Estimates, from a fitted model

Columns: ML-estimated low-frequency dielectric constant; ML-estimated total thermal conductivity [W/(m K)]
Sb2Mo6O21 20 2.12
Bi2Se2.5O0.5 (R-3m) 140 0.78
DyAsO3 14 2.57